Surrogate-model predictions

At the ML-HSE06 level, an O interstitial beside a Cu_i interstitial in m-HfO2 shows a binding energy of the pair in charge state 0 of 1.48 eV.